Crystal; Space group; Method; Static permittivity
MnAsO2At; P21/m, No. 11; ML-r2SCAN+U and HSE06; 13.4